Predictions of a model fitted to DFT for real and hypothetical materials:

compound, space group, case, functional, remark, result
ErNiCd2 (010) surface, Cmcm, -, ML-RPBE, -, nitrogen adsorption energy calculated with the RPBE functional -0.65 eV
Pd(001) on HfSiO4(101) (zircon structure), -, -, ML-r2SCAN+rVV10 with HSE06 band edges, -, n-SBH 4.31 eV
SrCoSi11, C2/m, -, ML-r2SCAN, -, formation enthalpy -0.06 eV atom⁻¹
InTaO3 (001) surface, C2/m, -, ML-r2SCAN+rVV10, -, ionization energy 5.19 eV
UAsN, P3m1, -, ML-r2SCAN, -, formation enthalpy -1.23 eV atom⁻¹
Cs4K4Cd6SiO12, P2_1, -, ML-r2SCAN, -, hole effective mass 6.7 m_0
Sr3Fe4PbO16, C2221, (101) surface, ML-r2SCAN, -, ionization energy 5.75 eV
K4Y2Se3S4, P2, -, ML-r2SCAN, -, high-frequency dielectric constant ε_∞ (r2SCAN) 4.87
Zn3SiGe2As6, P1, -, "ML-r2SCAN, quasi-harmonic to first order", -, r2SCAN-calculated average linear thermal expansivity at T = 300 K 7.1 10⁻⁶/K
Zr3Al2C2 (0001) surface, R-3m, -, ML-r2SCAN, -, surface energy per unit area 1.11 J m-2
InAs1−xPx (x = 0.375)/AlSb (substrate: InP(001)), -, -, ML-HSE06+SOC, this method failed a lab check, band offset VBM(InAs0.625P0.375) − VBM(AlSb) -0.52 eV
CaSnF6, C2/m, -, ML-r2SCAN, -, formation enthalpy -3.31 eV atom⁻¹
nickel germanide (0001) surface, P-62m, -, an ML model of the study of adsorption in HSE06 (starting from r2SCAN's structures), -, HSE06-calculated hydrogen adsorption energy ΔE_H -0.50 eV
TiN(001)/Ta-terminated Ta2B(001), -, -, ML-r2SCAN+rVV10, this method failed a lab check, interfacial work of separation 3.17 J m-2
"glassy SiO2–Al2O3–Y2O3 (57.1 mol% SiO2, 27.9 mol% Al2O3, 15 mol% Y2O3)", -, -, ML-HSE06, a learned potential made the glass, estimated E_g including tail states 5.65 eV
Fr2K3Na3Cl8, C2, -, ML-r2SCAN+rVV10, -, electron effective mass m* 0.43 m_0